Surrogate-model predictions

estimated HSE06 run on α-quartz SiO2, Se on O's site next to interstitial H (remark: shallow levels aren't counted) finished: +1/-1 thermodynamic level below the CBM = 2.72 eV
estimated HSE06 run on HfZrO4 (Pc), sodium at a hafnium site beside barium at a zirconium site, an ordered alloy (remark: shallow levels aren't counted) finished: -3/-5 thermodynamic level below the CBM = 3.33 eV